These calculated values have been blurred a little, so none is exact.

The approximate r2SCAN functional places the lowest total energy found for defects 4.67 Å apart minus that of the nearest pair in the +2 charge state for a nearest-neighbor F_{O}–F_{O} pair in ZrHfO4 (Pc, ordered mixed crystal) at 0.08 eV.
For B on C's site next to B on C's site in C (Fd-3m), the approximate r2SCAN lowest total energy found for defects 2.95 Å apart minus that of the nearest pair in the -2 charge state is -1.6 eV.
Estimated lowest total energy found for defects 4.8 Å apart minus that of the nearest pair in the -1 charge state for F on O's site next to Sr on Hf's site in HfO2 (Pca21) (approximate r2SCAN): about 0.40 eV.
With approximate r2SCAN, the lowest total energy found for defects 4.17 Å apart minus that of the nearest pair in the 0 charge state for a nearest-neighbor Ga_{Al}–Ga_{Al} pair in theta-Al2O3 (C2/m) is about 0.03 eV.
The approximate r2SCAN result for the lowest total energy found for defects 4.33 Å apart minus that of the nearest pair in the +1 charge state of a nearest-neighbor Cl_{O}–Y_{Al} pair in alpha-Al2O3 is about 0.5 eV.
Turning to a nearest-neighbor La_{Zr}–v_{O} pair in m-ZrO2, the approximate r2SCAN lowest total energy found for defects 3.75 Å apart minus that of the nearest pair in the +1 charge state amounts to about 0.8 eV.
For a nearest-neighbor Ta_{Zr}–v_{O} pair in monoclinic ZrO2 (P2_1/c), we find the approximate r2SCAN lowest total energy found for defects 5.02 Å apart minus that of the nearest pair in the +3 charge state to be about 0.28 eV.
With approximate r2SCAN, the lowest total energy found for defects 3.74 Å apart minus that of the nearest pair in the +2 charge state for a nearest-neighbor B_{Ga}–F_{N} pair in wurtzite GaN is about 0.87 eV.
Entry for a nearest-neighbor Sc_{Zr}–Sc_{Zr} pair in monoclinic ZrO2 (P2_1/c): approximate r2SCAN lowest total energy found for defects 4.56 Å apart minus that of the nearest pair in the -2 charge state = about -0.2 eV.
Approximate r2SCAN predicts the lowest total energy found for defects 3.61 Å apart minus that of the nearest pair in the +2 charge state for Al on Si's site next to Cl on C's site in 4H-SiC (P63mc) to be 0.7 eV.
Result for a nearest-neighbor F_{O}–F_{O} pair in bixbyite Y2O3, approximate r2SCAN level, lowest total energy found for defects 4.57 Å apart minus that of the nearest pair in the +2 charge state: 0.3 eV.
Evaluating the lowest total energy found for defects 2.52 Å apart minus that of the nearest pair in the +1 charge state for a nearest-neighbor As_{C}–Ge_{C} pair in diamond (C) with approximate r2SCAN gives about -1.80 eV.
For a system consisting of a nearest-neighbor F_{O}–Y_{Hf} pair in monoclinic HfO2 (P2_1/c), the approximate r2SCAN lowest total energy found for defects 3.73 Å apart minus that of the nearest pair in the 0 charge state is about 0.2 eV.
Approximate r2SCAN predicts the lowest total energy found for defects 3.75 Å apart minus that of the nearest pair in the 0 charge state for F on O's site next to Sc on Zr's site in monoclinic ZrO2 (P21/c) to be about 0.22 eV.
The approximate r2SCAN prediction for the lowest total energy found for defects 4.94 Å apart minus that of the nearest pair in the -3 charge state of a nearest-neighbor Ca_{Zr}–N_{O} pair in m-ZrO2 is about -0.5 eV.
This section concerns Mg on Ga's site next to Se on As's site in zinc-blende GaAs (F-43m), whose lowest total energy found for defects 4.7 Å apart minus that of the nearest pair in the 0 charge state in approximate r2SCAN is 0.6 eV.
With the approximate r2SCAN functional, the lowest total energy found for defects 3.74 Å apart minus that of the nearest pair in the -2 charge state for Li on Ga's site next to P on N's site in wurtzite GaN (P63mc) (remark: Li_Ga–P_N can rearrange into a lower defect) works out to 0.35 eV.
Result for a nearest-neighbor v_{O}–v_{Ti} pair in anatase (TiO2), approximate r2SCAN level, lowest total energy found for defects 4.24 Å apart minus that of the nearest pair in the -2 charge state: 1.48 eV.
